ML-r2SCAN meta-GGA predicts that CdSc₂HfS₆ (space group R3, no. 146) has an estimated band gap of 1.93 eV.

ML-r2SCAN meta-GGA predicts that Sr₂SmIn₃Sn₂O₁₂ (space group R3, no. 146) (remark: 4f levels left out) has an estimated band gap of 2.80 eV.